Estimated by a model fitted to DFT

Task: estimate the ML-r²SCAN+rVV10 result for cubic YMg(100) covered by bcc Cr(100).
Answer: work of separation W_sep 2.2 J/m²

Task: estimate the ML-r²SCAN+rVV10 result for C40 NbGe2(0001) covered by β-Mo2N(001).
Answer: work of separation W_sep 3.5 J/m²

Q: What does ML-r²SCAN+rVV10 give for Cu3Au(111) on MoSi2(001) (molybdenum disilicide structure) (remark: this method has passed no lab check, and failed one on pairs that react)?
A: The work of separation W_sep is 3.1 J/m².

Task: estimate the ML-r²SCAN+rVV10 result for 1:2 ordered perovskite Ba3MgNb2O9(0001) covered by trigonal Ti2O(0001) (remark: this method failed a lab check: work of separation).
Answer: work of separation W_sep 2.2 J/m²

Task: estimate the ML-r²SCAN+rVV10 result for tetragonal TaP(101) covered by CrB-type TaB(010).
Answer: work of separation W_sep 4.5 J/m²

Task: estimate the ML-r²SCAN+rVV10 result for Cu(111) on V-ended V3Si(001) (A15 structure) (remark: this method has passed no lab check, and failed one on pairs that react).
Answer: work of separation W_sep 3.2 J/m²

Q: What does ML-r²SCAN+rVV10 give for tetragonal CuGaS2(103) covered by fcc Pd(111) (remark: this method failed a lab check: work of separation)?
A: The work of separation W_sep is 2.2 J/m².

Task: estimate the ML-r²SCAN+rVV10 result for R3m NiS(02-21) on R3m BaTiO3(11-20) (remark: this method failed a lab check: work of separation).
Answer: work of separation W_sep 0.9 J/m²

Task: estimate the ML-r²SCAN+rVV10 result for cubic NbRuSb(110) covered by monoclinic BaBiO3(111).
Answer: work of separation W_sep 3.2 J/m²

Task: estimate the ML-r²SCAN+rVV10 result for cubic BeS(110) covered by tetragonal Mo5Si3(101) (remark: this method failed a lab check: work of separation).
Answer: work of separation W_sep 1.4 J/m²

Task: estimate the ML-r²SCAN+rVV10 result for cubic LaRh2(100) covered by cubic NbO(100).
Answer: work of separation W_sep 3.6 J/m²

Task: estimate the ML-r²SCAN+rVV10 result for tetragonal Sm2O2Te(103) covered by cubic CdS(110).
Answer: work of separation W_sep 0.7 J/m²

Task: estimate the ML-r²SCAN+rVV10 result for CsCl-type YbIn(110) covered by cubic Laves phase YPt2(110).
Answer: work of separation W_sep 3 J/m²

Task: estimate the ML-r²SCAN+rVV10 result for hexagonal GaS(0001) covered by cubic SiC2N4(110).
Answer: work of separation W_sep 0.1 J/m²

Task: estimate the ML-r²SCAN+rVV10 result for tetragonal Na2HgO2(001) covered by orthorhombic BaGeO3(001).
Answer: work of separation W_sep 0.5 J/m²

Task: estimate the ML-r²SCAN+rVV10 result for Pm-3m SrHg(111) on P4132 Mo3Al2C(100).
Answer: work of separation W_sep 2.2 J/m²

Task: estimate the ML-r²SCAN+rVV10 result for F-43m CdTe(111)B on Fddd RuAl2(001).
Answer: work of separation W_sep 1.1 J/m²

Task: estimate the ML-r²SCAN+rVV10 result for Fd-3m Ge(110) on Fdd2 Sr3As4(110).
Answer: work of separation W_sep 1.1 J/m²

Task: estimate the ML-r²SCAN+rVV10 result for cubic SrSe(100) covered by hexagonal Ti(10-10) (remark: this method failed a lab check: work of separation).
Answer: work of separation W_sep 1.6 J/m²

Task: estimate the ML-r²SCAN+rVV10 result for hexagonal TaSi2(10-11) covered by antifluorite Ir2P(111).
Answer: work of separation W_sep 3.8 J/m²

Q: What does ML-r²SCAN+rVV10 give for Pm-3m PrHg(111) on I4/mcm TiSb2(112)?
A: The work of separation W_sep is 2.4 J/m².

Task: estimate the ML-r²SCAN+rVV10 result for Fd-3m LaRu2(111) on P42/mnm IrO2(101).
Answer: work of separation W_sep 3.6 J/m²

Q: What does ML-r²SCAN+rVV10 give for Fm-3m LaBi(100) on Fddd TiSi2(111)?
A: The work of separation W_sep is 1.3 J/m².

Task: estimate the ML-r²SCAN+rVV10 result for rhombohedral LiPb(01-12) covered by δ-Ni2Si(001).
Answer: work of separation W_sep 2.3 J/m²